Please note that all values here are machine-learned estimates of the indicated method's results, not actual calculations or measurements. Some random noise has been added.

Method: estimated DFT-HSE06; property: pair binding energy for neutral pair from neutral constituents (positive if bound); structure: a defect pair of zinc replacing germanium and iron replacing germanium in zinc-blende Si$_{0.5}$Ge$_{0.5}$ (F$\bar{4}$3m, No. 216, alloy with ordered site occupancy); value: 0.3 eV.
Applied to Sc$_{i}$–F$_{O}$ in sinoite (Si$_{2}$N$_{2}$O), estimated DFT-HSE06 gives the binding energy E$_{b}$ (neutral pair from neutral constituents, positive means attraction) as 0.1 eV.
The estimated DFT-r2SCAN data give the solute segregation energy (energy with the dopant at its preferred interface site less that with it in the semiconductor) for an interstitial Al atom at the junction of Er2Pt and SiGe(110) (remark: an idealized interface) as -2.67 eV.
The predicted interstitial trapping energy (energy before capture minus energy after, neutral charge states throughout) for interstitial vanadium attached to a complex of one vacancy and three Ge on adjoining lattice sites in silicon-I, using estimated DFT-HSE06, is 2.96 eV.
Within the estimated DFT-HSE06 approximation, the binding energy (positive if they attract) (between neutral defects) for a complex of F in an interstitial position and Ba incorporated on the Mg sublattice in rock-salt magnesium oxide takes the value 1.3 eV.
Here the binding energy (positive if they attract) (between neutral defects) for the Zr-Mn pair (Zrᵢ–Mn_Ge) in diamond-cubic Ge is given by estimated DFT-HSE06 as 2.49 eV.
Within the estimated DFT-HSE06 approximation, the association energy for neutral defects (positive if bound) for the (As_In + V_P) complex in ZB indium phosphide takes the value 1.7 eV.
Density functional theory with estimated DFT-r2SCAN puts the segregation energy (energy change on moving the dopant from inside the semiconductor to its most stable interface site) for the Pt_i defect at the buried interface of Fe3Si (D03)-covered Si(111) (remark: an idealized interface) at -2.5 eV.
Question: For the W<sub>i</sub>–Te<sub>O</sub> pair in α-SnO (P4/nmm), what is the E<sub>b</sub> for neutral defects (positive means attraction) in estimated DFT-HSE06? Answer: -0.6 eV.
Note that the estimated DFT-HSE06 trap binding energy (last interstitial only, all species neutral, positive if trapped) for the BV cluster in Si after capturing an extra Nb atom between lattice sites is about 3.8 eV.
Next is the NiAl(110)/molybdenum disilicide-structured WSi2(001) interface with Cl at 1/3 monolayer coverage (remark: not checked against measurements), where estimated DFT-r2SCAN puts the interfacial work of separation at 0.04 J/m².
[estimated DFT-HSE06] The pair binding energy (energy released on pairing) for neutral defects for a Li–Sc defect pair (Li_i–Sc_i) in rock salt magnesium monoxide is 0.68 eV.
Within the estimated DFT-HSE06 approximation, the binding energy (positive if they attract) (between neutral defects) for an interstitial tantalum atom adjacent to a substitutional phosphorus impurity at the germanium site in α-quartz GeO₂ takes the value 0.70 eV.
The value we adopt for the estimated DFT-r2SCAN bulk-to-interface transfer energy (dopant energy at the best interface site minus that in the semiconductor) of Y5Ge3 (Mn5Si3 type) on Si(111) with one As atom in place of a host Si atom at the interface (remark: an idealized interface) is -1.53 eV.
For the complex formed by a substitutional Se dopant and an interstitial W atom (Se_Ge–Wᵢ) in diamond-cubic germanium (Fd3̄m, cubic), estimated DFT-HSE06 gives the binding energy Eb (positive means attraction) for neutral defects as 1.2 eV.
